Estimates, from a fitted model

Each compound, then its ML-estimated Debye temperature θ_D [K]
OTm is 352
Cs3Ta2SbS11 is 164
Mn3Ge2Ag6 is 220
CaCo4Sb12 is 290
YZrTaVW is 225
Ge2S3O is 274
Pd7Zn4S6 is 251
AlGaS3 is 334
MgZrNi2Sb2 is 343
Ni0.7Pd0.3O is 438
Mn0.9Cu1.11P0.1485As0.8415 is 270
Er5Ga2As6 is 277
Ba2O4Rh is 349
TmIr5Os is 332
Fe3Mo is 478
Fe3O is 329
InBMo is 416
P0.99As0.01 is 302
monoclinic SnS4Rh2 (C2/m, monoclinic) is 324
Ba3CdNb2O9 is 385
Zn0.02Ag0.98 is 226
ErCu2Si2 is 405
Si6Sn6Mo15P2Pt is 355
B2MoIr2 is 291